1. trigonal CoBiNpO6 in #163: ML-r2SCAN predicted band gap 0.83 eV
2. ZnV2Ti2Hg4Ge4 in Fm-3m: ML-PBEsol bulk modulus 94 GPa
3. amorphous Si53Ni34Ba13 oxide: ML-r2SCAN+rVV10 (remark: a learned potential made the glass) formation energy -2.73 eV/atom
4. monoclinic Cd3Zn5Se8 in #9: ML-r2SCAN predicted band gap 1.49 eV
5. monoclinic Tl2Pt5S6 in #14: ML-r2SCAN electronic permittivity by r2SCAN 12.7
6. (Y,Sr)O_x-inserted amorphous SiO2/HfO2 (inserted cations: 75% Y, 25% Sr): ML-r2SCAN (remark: a learned potential made the glass; this method failed a lab check; the HfO2 is largely crystalline) threshold shift -0.636 V
7. interface of BaTi0.75Zr0.25O3 with LaIn0.25Sc0.75O3 on Ca0.5Pb0.5HfO3(001): an ML model of a dielectric-dependent hybrid + SOC (remark: this method failed a lab check) electron barrier from the first layer into the second 2.98 eV
8. interface of Na0.5K0.5NbO3 with BiY0.5Ga0.5O3 on SrTiO3(001): an ML model of a dielectric-dependent hybrid + SOC (remark: this method failed a lab check) hole barrier from the first layer into the second -0.95 eV
9. GaAs0.0625Sb0.9375/GaAs0.6875Sb0.3125 on GaSb(001): ML-HSE06 + SOC (remark: this method failed a lab check) hole barrier from the first layer into the second 0.07 eV
10. orthorhombic YFeSiAs in #25: ML-r2SCAN plasma frequency 2.02 eV
11. monoclinic TaON in #14, O on the N site (O_N): ML-HSE06 (remark: further charges may be stable) transition level above valence band (+1/0) 3.12 eV
12. germanium-silicon-arsenic-tellurium-sulfur glass (10 at.% Ge, 8 at.% Si, 43 at.% As, 4 at.% Te and 35 at.% S): an ML model of a learned potential density 3.43 g/cm³